Estimates for ideal, clean interfaces

Crystal	Functional	Remark	Work of separation [J m-2]
YNi2(111)/Ti3AlN(111) interface	estimated r2SCAN+rVV10	-	3.23
InSe(0001) (P63/mmc)/Th2N2Te(101) interface	estimated r2SCAN+rVV10	-	0.5
AgMg(110) on Ga2O3(100) (β-gallia structure)	estimated r2SCAN+rVV10	this method failed a lab check: a work of adhesion's change between two substrates	0.79
BaCu2S2(100)/Al6Ge5(10-11) interface	estimated r2SCAN+rVV10	-	1.64
CuSe2(010)/ZrS3(001) interface	estimated r2SCAN+rVV10	this method failed a lab check: work of separation	0.31
Ca2PI(10-14)/In4Te3(010) interface	estimated r2SCAN+rVV10	-	0.36
CsAuCl3(112)/Cs2PbCl6(110) interface	estimated r2SCAN+rVV10	-	0.16
Hf(0001)/ScB2(10−11) interface	estimated r2SCAN+rVV10	this method has passed no lab check, and failed one on pairs that react	3.4